Estimated by a model fitted to DFT

At the ML-estimated r2SCAN+rVV10 level, Mo(111) covered by TaIr₃(110) shows a work of separation of 5.96 J/m². According to ML-estimated r2SCAN+rVV10, ScGe(111) covered by Cr₃C₂(001) has a work of separation of 3.41 J/m². According to ML-estimated r2SCAN+rVV10, SnSe₂(0001) covered by Hf₃Ge₂(110) (remark: this method failed a lab check: work of separation) has a work of separation of 3.23 J/m². According to ML-estimated r2SCAN+rVV10, AgAuF₄(100) covered by Rh(110) (remark: this method failed a lab check: work of separation) has a work of separation of 1.75 J/m². At the ML-estimated r2SCAN+rVV10 level, LuRh₂(110) covered by SmRh(110) shows a work of separation of 3.34 J/m². At the ML-estimated r2SCAN+rVV10 level, Fm-3m NbN(100) on Fd-3m YNi2(100) shows a work of separation of 2.56 J/m². At the ML-estimated r2SCAN+rVV10 level, Rb₂S(111) covered by Rb₂Se(111) shows a work of separation of 0.42 J/m². At the ML-estimated r2SCAN+rVV10 level, CoPt(100) covered by ZrIr₃(111) shows a work of separation of 4.27 J/m². According to ML-estimated r2SCAN+rVV10, Fd-3m NdMg2(111) on P21/m ZrTe3(10-1) has a work of separation of 2.04 J/m². At the ML-estimated r2SCAN+rVV10 level, Ag(100) covered by ZrGe₂(010) shows a work of separation of 2.25 J/m². At the ML-estimated r2SCAN+rVV10 level, Ca(001)/Mo-ended SrMoO₃(001) (remark: this method has passed no lab check, and failed one on pairs that react) shows a work of separation of 1.76 J/m². At the ML-estimated r2SCAN+rVV10 level, KErTe₂(101̄4) covered by TaB₂(0001) (remark: this method failed a lab check: work of separation) shows a work of separation of 1.53 J/m². At the ML-estimated r2SCAN+rVV10 level, GaP(111)B covered by cubic ZnS(111)B shows a work of separation of 1.26 J/m². At the ML-estimated r2SCAN+rVV10 level, Na(110)/N-ended Ta₂N(112̄1) (remark: this method has passed no lab check, and failed one on pairs that react) shows a work of separation of 0.96 J/m². At the ML-estimated r2SCAN+rVV10 level, Sr(111) on Ni2Si(101) (Co2Si structure) (remark: this method has passed no lab check, and failed one on pairs that react) shows a work of separation of 2.29 J/m². At the ML-estimated r2SCAN+rVV10 level, W(110)/IrO₂(101) (remark: this method has passed no lab check, and failed one on pairs that react) shows a work of separation of 5.03 J/m². According to ML-estimated r2SCAN+rVV10, Na₃OCl(110) covered by SrGa₄(103) (remark: this method failed a lab check: work of separation) has a work of separation of 0.74 J/m². At the ML-estimated r2SCAN+rVV10 level, TiSi₂(010) (Cmcm) covered by NbIr₃(110) shows a work of separation of 5.04 J/m². According to ML-estimated r2SCAN+rVV10, Fd-3m LiGa(100) on I41/amd Sn(100) has a work of separation of 1.26 J/m². At the ML-estimated r2SCAN+rVV10 level, PdP₂O₆(010) covered by ThOTe(001) shows a work of separation of 0.36 J/m². According to ML-estimated r2SCAN+rVV10, Co₂MnSi(211) covered by Ir(111) has a work of separation of 4.92 J/m². At the ML-estimated r2SCAN+rVV10 level, Ti₅Si₃(101̄0) covered by YZn(110) shows a work of separation of 3.07 J/m². According to ML-estimated r2SCAN+rVV10, TaTe₄(100) covered by Ni₅Ge₃(100) has a work of separation of 1.69 J/m². At the ML-estimated r2SCAN+rVV10 level, Cu(111)/ZnWO₄(010) (remark: this method failed a lab check: a work of adhesion's change between two substrates) shows a work of separation of 0.75 J/m².